| formula | space group | system | functional | remark | result |
|---|---|---|---|---|---|
| CaMgZr2N4 | R-3m | interstitial Ca | ML-r2SCAN with HSE06 band edges | further charges may be stable | (+/0) defect level above the top of the valence band 1.8 eV |
| interface of β-Al₀.₅In₀.₂₅Ga₁.₂₅O₃ with β-Al₁.₂₅In₀.₅Ga₀.₂₅O₃ on a (010) β-In₀.₅Ga₁.₅O₃ substrate | - | - | an ML model of a dielectric-dependent hybrid + spin-orbit coupling | this method failed a lab check | conduction band offset ΔEc (positive if lower in β-Al₀.₅In₀.₂₅Ga₁.₂₅O₃) 0.2 eV |
| orthorhombic strontium bismuth niobium oxide | Cmc2₁, No. 36 | vacancy on the Nb sublattice (V_Nb) | ML-DFT-HSE06 | further charges may be stable | (0/-) defect level above the top of the valence band 1.4 eV |
| film of ZrAs on ZnO(000-1) | - | - | ML-r2SCAN with HSE06 band edges | this method failed a lab check | ΦBn 0.1 eV |
| orthorhombic SrZrO₃(010) grown on orthorhombic AlGaN₂(100) [wurtzite (11-20)] | - | - | ML-r2SCAN+rVV10 with HSE06 band edges | - | valence band offset ΔEv (positive if lower in AlGaN₂) -1.4 eV |
| hexagonal Y₂ZrCu₆ | P6/mmm, No. 191 | (20-23) surface plane | ML-RPBE | - | RPBE adsorption energy of Cl -2.3 eV |
| tetragonal BaCaMnO₄ | I4mm, No. 107 | - | ML-r2SCAN+U and HSE06 | - | high-frequency dielectric constant 5.3 |
| Li(110) on Ta-ended TaB2(0001) (aluminium diboride structure) | - | - | ML-r2SCAN+rVV10 | this method failed a lab check | interfacial cleavage energy 2.3 J/m2 |
| Rh in Cu at 850 K | - | - | ML-DFT-r2SCAN | - | free energy of solute segregation to grain boundaries -0.1 eV |
| Sr3YO4 | R-3m | (10-11) surface | ML-r2SCAN+rVV10 | - | surface energy 0.9 J/m2 |
| monoclinic Gd₆MoO₁₂ | P2₁, No. 4 | - | ML-r2SCANh | without LO-TO splitting | highest Γ-point phonon frequency 782 cm-1 |
| monoclinic Fe(SeO₄)(OH) | C2/c, No. 15 | - | ML-r2SCAN+U | - | electron band mass 9 m₀ |
| orthorhombic LiAl₃O₅ | Pna2₁, No. 33 | - | ML-DFT-r2SCAN | - | G 98 GPa |
| monoclinic Sr₁₂Te₃SeO₂₄ | Cm, No. 8 | at 300 K | ML-DFT-r2SCAN | - | lattice thermal conductivity κ_pure of isotopically pure material 1.2 W/(m K) |
| interface of BaHf₀.₅Ti₀.₅O₃ with SrZrO₃ on a (001) Ba₀.₅Pb₀.₅TiO₃ substrate | - | - | an ML model of a dielectric-dependent hybrid + spin-orbit coupling | this method failed a lab check | valence band offset ΔEv (positive if lower in SrZrO₃) 0.4 eV |
| amorphous La–Al–Si–O (21.8 at.% La, 11.7 at.% Al, 5.4 at.% Si and 61.1 at.% O) | - | - | an ML model of a learned potential | - | ρ 4.9 g/cm^3 |
| crystalline Ag₃Ta/a-Al₂O₃ interface | - | - | ML-DFT-r2SCAN | a learned potential made the glass; this method failed a lab check | WF_eff 4.1 eV |
| Nb3Pt on SiGe(001) | - | - | ML-DFT-r2SCAN | - | energy per unit interface area 0.5 J/m2 |
| rhombohedral Sn₂NbAsP₆O₂₄ | R3, No. 146 | (10-10) surface plane | ML-DFT-r2SCAN | - | ionization energy 8.4 eV |
| SrCa2ScNi3Pd3 | Pbcm | (010) surface | ML-r2SCAN+rVV10 | - | work function Φ 2.7 eV |
| As2TeS2 | P21 | - | ML-r2SCAN+rVV10 | - | effective mass of a hole (m*h) 1.0 m₀ |
| amorphous Mg41Ta36Si23 oxide | - | - | ML-DFT-r2SCAN | a learned potential made the glass | predicted E_gap (incl. tail states) 4.0 eV |
| tetragonal Cu₂BeSiSe₄ | I-42m, No. 121 | substitutional vanadium impurity at the Si site, in the growth that favours it most | ML-r2SCAN with HSE06 band edges | further charges may be stable | E_form (EF at midgap) 0.8 eV |
| β-AlIn0.25Ga0.75O3/β-Al0.25In0.5Ga1.25O3 on β-Al0.75Ga1.25O3(001) | - | - | an ML model of a dielectric-dependent hybrid + spin-orbit coupling | this method failed a lab check | conduction band offset ΔEc (positive if lower in β-AlIn₀.₂₅Ga₀.₇₅O₃) -0.8 eV |